Values estimated by a neural network for possibly hypothetical materials (not simulated directly).

According to ML-r2SCAN+rVV10, neutral Vac_S in BiPt2S2 (No. 194) (S-rich) has a formation energy of 1.46 eV.
According to ML-r²SCAN, neutral Vac_Sc in Sc6AgPb (No. 187) (Sc-rich) has a formation energy of 1.20 eV.
At the ML-r2SCAN+rVV10 level, neutral Vac_S in LaAgPd5ThS8 (No. 25) (S-rich) shows a formation energy of 2.31 eV.
At the ML-r²SCAN level, neutral Vac_Hg in Cu2HgRuSe4 (No. 10) (Hg-rich) shows a formation energy of 0.63 eV.